Estimates, from a fitted model

# ML-estimated static dielectric constant ε(0); ML-estimated Young modulus [GPa]; ML-estimated characteristic Debye temperature [kelvins]; ML-estimated formation enthalpy [eV per atom]; ML-estimated coefficient of linear thermal expansion [10⁻⁶/K]
Na2Cr4O13 | 7.1, 34, 296, -1.72, 25.7
PbSn0.2Ti0.8S3 | 92, 52, 224, -0.98, 13.7
Rb5TlO4 | 9.5, 33, 179, -1.27, 24.4
PrSbO4 | 15.1, 160, 421, -2.65, 7.9
RbGaO2 | 8.6, 90, 342, -2.14, 13.9
SrSi2(FeS4)2 | 10.9, 56, 302, -1.03, 12.3
Na2MnF6 | 5.7, 38, 315, -2.80, 26.7
LiIn2FeH4ClO6 | 9.5, 76, 374, -1.52, 15.5